Machine-learning estimates, not calculations

formula & method & remark & ideal work of separation [J m⁻²] \\
\hline
Pm-3m NiAl(110) on R3m NiS(11-20) & ML-predicted r2SCAN+rVV10 & - & 1.91 \\
tetragonal pentatungsten trisilicide (110) on top of cubic gallium antimonide (110) & ML-predicted r2SCAN+rVV10 & this method failed a lab check: work of separation & 2.27 \\
orthorhombic neodymium scandate (001) on top of cubic zirconium oxysulfide (110) & ML-predicted r2SCAN+rVV10 & - & 2 \\
hexagonal Ta5N6(0001) on top of cubic ThRh3(111) & ML-predicted r2SCAN+rVV10 & - & 3.24 \\
hexagonal SrAs(10-10) on top of rhombohedral CaGa2As2(10-14) & ML-predicted r2SCAN+rVV10 & - & 0.96 \\
hexagonal tantalum disulfide (0001) on top of cubic rubidium oxide (111) & ML-predicted r2SCAN+rVV10 & this method failed a lab check: work of separation & 0.7 \\
tetragonal HgCdTe2(001) [zincblende (100)] on top of cubic KHgF3(100) & ML-predicted r2SCAN+rVV10 & - & 0.72 \\
tetragonal FeNi(101) on top of orthorhombic cobalt sulfarsenide (100) & ML-predicted r2SCAN+rVV10 & this method failed a lab check: work of separation & 2.36 \\